{"formula": "Ta3V3Zn2Fe3Co16", "sg": "Imma", "xc": "ML-r2SCAN", "plasma frequency [eV]": 2.4}
{"formula": "intermetallic Sr3Ni4", "sg": "P-3m1", "xc": "ML-r2SCAN", "plasma frequency [eV]": 2.7}
{"formula": "K2Nb6P3S6", "sg": "Pmc21", "xc": "ML-r2SCAN", "plasma frequency [eV]": 2.0}
{"formula": "Sr4Ca2AcZn2Pt3", "sg": "C2/m", "xc": "ML-r2SCAN", "plasma frequency [eV]": 2.4}
{"formula": "lanthanum iron copper nitride La2FeCuN", "sg": "P4/mmm", "xc": "ML-r2SCAN", "plasma frequency [eV]": 3.0}
{"formula": "intermetallic BeZr3Pt2", "sg": "Pnma", "xc": "ML-r2SCAN", "plasma frequency [eV]": 2.2}
{"formula": "manganese rhodium arsenide Mn5RhAs3", "sg": "Amm2", "xc": "ML-r2SCAN", "plasma frequency [eV]": 2.3}
{"formula": "U4Zn3Si5", "sg": "P-6m2", "xc": "ML-r2SCAN", "plasma energy in r2SCAN [eV]": 1.7}